Machine-learning estimates, not calculations

According to estimated HSE06, Ge on C's site next to interstitial Li in C in Fd-3m (remark: shallow levels aren't counted) has a (+1/0) charge transition level below the CBM of 1.11 eV.
According to surrogate HSE06, Co migration by the interstitial mechanism in GeO2 in P42/mnm (rutile, charge +1) has a migration barrier of 0.58 eV.
At the estimated HSE06 level, a defect pair of a B atom occupying a Mo lattice site and a Te atom occupying a S lattice site in 2H-MoS2 (remark: shallow levels aren't counted) shows a (−1/−2) charge transition level above the VBM of 0.77 eV.
According to estimated HSE06, a defect pair of a F atom occupying an O lattice site and Be at an interstitial site in monoclinic ZrO2 in No. 14 has a pair binding energy for neutral defects (isolated defects minus complex) of 0.33 eV.
At the estimated HSE06 level, a defect pair of a Ca atom occupying a Si lattice site and an O vacancy in zircon (ZrSiO4) shows a pair binding energy for Ca(Si) (q = -2) + V(O) (q = +2) -> (Ca(Si)–V(O)) (q = 0) (isolated defects minus complex) of 3.61 eV.
According to ML-estimated HSE06, a defect pair of a C atom occupying an O lattice site and a N atom occupying an O lattice site in cubic MgO in No. 225 (remark: shallow levels aren't counted) has a (+3/+2) charge transition level above the VBM of 2.31 eV.
According to ML-estimated HSE06, a defect pair of an Ag atom occupying a Ga lattice site and a B atom occupying a Ga lattice site in hexagonal GaN (remark: shallow levels aren't counted) has a (−1/−2) charge transition level above the VBM of 1.75 eV.
At the estimated HSE06 level, a defect pair of a monovacancy and Ni at an interstitial site in diamond cubic Si in No. 227 (remark: shallow levels aren't counted) shows a (−1/−2) charge transition level above the VBM of 0.97 eV.
According to surrogate HSE06, a defect pair of a B atom occupying a Si lattice site and a Ge atom occupying a Si lattice site in sinoite (Si2N2O) (remark: shallow levels aren't counted) has a (+1/0) charge transition level above the VBM of 0.24 eV.
According to ML-predicted HSE06, a defect pair of a Lu atom occupying a Hf lattice site and a W atom occupying a Hf lattice site in ferroelectric orthorhombic HfO2 (remark: shallow levels aren't counted) has a (−4/−5) charge transition level below the CBM of 0.56 eV.
At the ML-predicted HSE06 level, a defect pair of a Mo atom occupying a Ga lattice site and a Mo atom occupying a Ga lattice site in CuAu-I ordered InGaAs2 in No. 115 (alloy in an ordered configuration) shows a pair binding energy for Mo(Ga) (q = 0) + Mo(Ga) (q = 0) -> (Mo(Ga)–Mo(Ga)) (q = 0) (isolated defects minus complex) of 0.24 eV.
At the ML-predicted HSE06 level, a defect pair of a Mo atom occupying a Hf lattice site and H at an interstitial site in tetragonal HfSiO4 in No. 141 shows a pair binding energy for neutral defects (isolated defects minus complex) of 2.09 eV.